| Compound | Symmetry | System | Method | Ionisation energy [eV] |
|---|---|---|---|---|
| RbTiF5 | Imma | (101) surface, from the bulk band edges | ML-r²SCAN+U | 8.96 |